Machine-learning estimates, not calculations

- monoclinic hafnium oxide, complex of calcium substituting for hafnium and interstitial manganese (Ca_Hf–Mn_i): ML-estimated HSE06 binding energy (positive if they attract) (Ca_Hf(-2) + Mn_i(-1) → Ca_Hf–Mn_i(-3)) -0.12 eV
- silicon-I, complex of a substitutional nitrogen dopant and interstitial manganese (N_Si–Mn_i): surrogate HSE06 binding energy (positive if they attract) (N_Si(-1) + Mn_i(+1) → N_Si–Mn_i(0)) 2.25 eV
- BN [F-43m], Cd on B's site next to Cl on N's site: estimated HSE06 binding energy (positive if they attract) (Fermi level at the conduction band's bottom) 1.22 eV
- β-gallium oxide, complex of a native gallium interstitial and interstitial manganese (Ga_i–Mn_i): estimated HSE06 binding energy (positive if they attract) (between neutral defects) 0.56 eV
- baddeleyite (zirconia), complex of yttrium substituting for zirconium and a native oxygen interstitial (Y_Zr–O_i): ML-estimated HSE06 binding energy (positive if they attract) (Y_Zr(-1) + O_i(+2) → Y_Zr–O_i(+1)) 0.82 eV
- hexagonal gallium nitride, complex of strontium substituting for gallium and a native gallium interstitial (Sr_Ga–Ga_i): ML-HSE06 binding energy (positive if they attract) (Sr_Ga(-1) + Ga_i(+1) → Sr_Ga–Ga_i(0)) 0.98 eV
- ZB indium phosphide, complex of interstitial hydrogen and interstitial sodium (H_i–Na_i): estimated HSE06 binding energy (positive if they attract) (H_i(+1) + Na_i(+1) → H_i–Na_i(+2)) -0.22 eV
- 2H-molybdenum disulfide [No. 194], complex of chlorine substituting for sulfur and interstitial beryllium (Cl_S–Be_i): ML-HSE06 binding energy (positive if they attract) (Cl_S(+1) + Be_i(+2) → Cl_S–Be_i(+3)) -0.8 eV
- diamond-cubic Ge [Fd-3m], Cl on Ge's site next to interstitial H: ML-estimated HSE06 binding energy (positive if they attract) (Cl_Ge(+1) + H_i(+1) → Cl_Ge–H_i(+2)) 1.84 eV
- anatase titanium dioxide, complex of copper substituting for titanium and zinc substituting for titanium (Cu_Ti–Zn_Ti): surrogate HSE06 binding energy (positive if they attract) (Cu_Ti(0) + Zn_Ti(0) → Cu_Ti–Zn_Ti(0)) 0.79 eV
- 4H-silicon carbide, complex of gallium substituting for carbon and a vacant carbon site (Ga_C–Va_C): ML-HSE06 binding energy (positive if they attract) (Ga_C(-1) + v_C(-1) → Ga_C–v_C(-2)) 1.13 eV
- α-tin monoxide [No. 129], complex of aluminum substituting for tin and fluorine substituting for oxygen (Al_Sn–F_O): surrogate HSE06 binding energy (positive if they attract) (Fermi level at mid-gap) 0.39 eV